The following values are all machine-learning estimates of the named functional's results, rather than calculations or measurements. Some random noise has been added.

The E_bind (neutral defects, positive if bound) that ML-estimated DFT-HSE06 assigns to the Cr-La pair (Cr_i–La_Si) in β-silicon nitride (#176) is 6.6 eV.
The Eb (isolated defects minus complex) for neutral defects that ML-estimated DFT-HSE06 assigns to the Ga(Ti)–Te(O) complex in rutile titanium dioxide (P4₂/mnm, No. 136) is about 1.7 eV.
Going by ML-estimated DFT-HSE06, the binding energy (positive if they attract) (between neutral defects) for the (Sb_N + Sr_Si) complex in β-Si3N4 should be 6.7 eV.
With exchange and correlation described by ML-estimated DFT-HSE06, the pairing energy (neutral pair from neutral constituents, energy released on pairing) for a vacancy of B next to Sr on B's site in h-BN (P63/mmc) is 3.7 eV.
This section concerns the sulfur interstitial complexed with the zinc interstitial in β-Si3N4, whose E_b (neutral pair from neutral constituents, energy released on pairing) in ML-estimated DFT-HSE06 is 4.1 eV.
This section concerns the Ba–Au complex (Ba_{Si}–Au_{i}) in alpha-quartz SiO2, whose complex binding energy (neutral defects, positive means attraction) in ML-estimated DFT-HSE06 is about 4.02 eV.
Method: ML-estimated DFT-HSE06; property: complex binding energy (positive means attraction) for neutral defects; structure: a pair made of As replacing O and Nb at an interstitial site in anatase O2Ti (I4_1/amd, No. 141); value: 3.01 eV.
With the ML-estimated DFT-HSE06 functional, the binding energy for neutral pair from neutral constituents (> 0 is attractive) for the H<sub>i</sub>–Bi<sub>Si</sub> complex in zircon (ZrSiO<sub>4</sub>) works out to 1.77 eV.
The predicted binding energy (positive if they attract) (between neutral defects) for the complex formed by C substituting for O and F substituting for O (C_O–F_O) in α-tin monoxide, using ML-estimated DFT-HSE06, is about 1.2 eV.
The ML-estimated DFT-HSE06 prediction for the binding energy (positive if they attract) (between neutral defects) of Br on S's site next to P on W's site in 2H-WS2 (P63/mmc) is 2.00 eV.
For the complex formed by a substitutional manganese impurity at the aluminum site and the molybdenum interstitial in wurtzite AlN (P6_3mc, hexagonal), the E_bind (neutral defects, positive = bound) expected from ML-estimated DFT-HSE06 is 2.5 eV.
At the ML-estimated DFT-HSE06 level, the complex binding energy (neutral pair from neutral constituents, positive means attraction) for Ba on W's site next to S on Se's site in 2H-WSe2 (P63/mmc) is about 0.4 eV.
The binding energy (positive if they attract) (between neutral defects) that ML-estimated DFT-HSE06 assigns to the Nb–P complex (Nb_La–P_O) in rhombohedral perovskite lanthanum aluminium oxide is about 5.2 eV.
In the case of an oxygen vacancy paired with nickel replacing silicon in orthorhombic N₂OSi₂ (Cmc2₁, no. 36), the pair binding energy for neutral pair from neutral constituents (positive if bound) from ML-estimated DFT-HSE06 is about 3.7 eV.
Within the ML-estimated DFT-HSE06 approximation, the defect binding energy (pair and separate parts all uncharged, positive means bound) for oxygen at a site normally held by Se next to substitutional antimony on the W site in WSe2 monolayer takes the value 0.6 eV.
The binding energy of the complex for neutral pair from neutral constituents (> 0 is attractive) obtained with ML-estimated DFT-HSE06 for the (V_Ce–Mg_Ce) defect complex in fluorite CeO₂ is -0.5 eV.
ML-estimated DFT-HSE06 | the (O_{i}–Cu_{i}) defect complex in o-HfO2 (No. 29) | binding energy (positive if they attract) (between neutral defects) | 3.64 eV
